Neural-network predictions for known or invented materials:

We ran ML-r²SCAN with HSE06 band edges on Y5Si3 on GaN(000-1) (remark: this method failed a lab check) and found that its Ec − EF at the interface is 0.75 eV. When MoCdSO6 in bilayer form is calculated with ML-r²SCAN+rVV10 (remark: this method failed a lab check), the work of separation is 0.452 J/m². When hexagonal Ni5(PO4)3Cl in P63/m is calculated with ML-DFT (r2SCAN) (remark: without LO-TO splitting), the highest phonon wavenumber at q = 0 (without LO–TO splitting) is 1174 cm⁻¹. When amorphous Se0.59W0.41 is calculated with ML-r²SCAN+rVV10 (remark: a learned potential made the glass), the Young's modulus (Y) is 54 GPa. We ran ML-HSE06 with spin–orbit coupling on the interface of In0.0625Al0.8125Ga0.125N with In0.0625Al0.75Ga0.1875N, (0001) orientation, at the in-plane lattice constant of ZnO (remark: this method failed a lab check) and found that its VBM of In0.0625Al0.8125Ga0.125N relative to In0.0625Al0.75Ga0.1875N is -0.04 eV. We ran ML-DFT (r2SCAN) on amorphous aluminum silicon oxynitride (Al0.57Si0.43O1.378N0.224) (remark: a learned potential made the glass) and found that its per-atom formation energy is -2.72 eV/atom. When rhombohedral Mg2Co3Si in R-3m is calculated with ML-DFT (r2SCAN), the K0 is 128 GPa. When tetragonal AgAlSe2 (110) on top of hexagonal Nb2GaC (0001) is calculated with ML-r²SCAN+rVV10 (remark: this method failed a lab check), the work of separation is 2.67 J/m². When AlAs0.3125P0.6875/Al0.9375Ga0.0625As on GaAs(110) is calculated with ML-HSE06 with spin–orbit coupling (remark: this method failed a lab check), the CBM of Al0.9375Ga0.0625As relative to AlAs0.3125P0.6875 is 0.24 eV. When the interface of NaTaO3 with LaAlxY1−xO3 (x = 0.75), (001) orientation, at the in-plane lattice constant of LaScO3 is calculated with an ML model of a dielectric-dependent hybrid with spin–orbit coupling (remark: this method failed a lab check), the VBM of NaTaO3 relative to LaAl0.75Y0.25O3 is 0.02 eV. When amorphous Se0.5S0.24Ag0.14Ge0.12 is calculated with ML-r²SCAN with HSE06's shift (remark: a learned potential made the glass; this method failed a lab check), the predicted Eg (Tauc) is 1.11 eV. We ran ML-HSE06 with spin–orbit coupling on the interface of GaAs1−xPx (x = 0.5) with GaAs, (001) orientation, at the in-plane lattice constant of InAs (remark: this method failed a lab check) and found that its CBM of GaAs relative to GaAs0.5P0.5 is -0.16 eV. We ran ML-DFT (r2SCAN) on amorphous Sc45Al29Ga26 oxide (remark: a learned potential made the glass) and found that its per-atom formation energy is -3.10 eV/atom. When interstitial Be (Be_i) diffusion in cubic ordered BeSe0.25S0.75 in P-43m (ion charge: 2, path: the easiest) is calculated with ML-r²SCAN on a learned potential's paths, the migration barrier is 0.62 eV. We ran ML-DFT (r2SCAN) on Zr solute in hcp Co at 850 K and found that its free energy change per solute atom on segregation from the bulk to grain boundaries is -0.88 eV. We ran ML-r²SCAN+rVV10 on the Zn (0001)/ML HfSe2 junction and found that its unrelaxed W_sep is 0.49 J/m². We ran ML-r²SCAN+rVV10 on Na3Zr2P5S18 in Cc and found that its formation energy per atom is -0.86 eV/atom. We ran an ML model of the study of adsorption in HSE06+D4 (starting from r²SCAN's structures) on the (201) surface of YIn6 in P4/nbm and found that its HSE06-D4 adsorption energy of H2O is -0.84 eV. We ran ML-DFT (r2SCAN) on the interface between largely disordered Al3Hf and a-Al2O3 (remark: a learned potential made the glass; this method failed a lab check) and found that its WF_eff is 3.63 eV. When the interface between Os3Zr and a-SiO2 is calculated with ML-DFT (r2SCAN) (remark: a learned potential made the glass), the rigid work of separation is 1.82 J/m². We ran ML-DFT (r2SCAN) on Sc4PtS2 in Pccm and found that its formation energy per atom is -1.61 eV/atom. We ran ML-r²SCAN+rVV10 on amorphous aluminum boron zirconium magnesium oxynitride (Al0.42B0.32Zr0.15Mg0.11O1.387N0.089) (remark: a learned potential made the glass) and found that its Young's modulus (Y) is 112 GPa. When rhombohedral RbLuO2 (0001) on top of rhombohedral Bi2Te2Se (0001) is calculated with ML-r²SCAN+rVV10 (remark: this method failed a lab check), the work of separation is 0.29 J/m². When the Cu (110)/ML ZrS2 junction is calculated with ML-r²SCAN+rVV10, the unrelaxed W_sep is 1.32 J/m².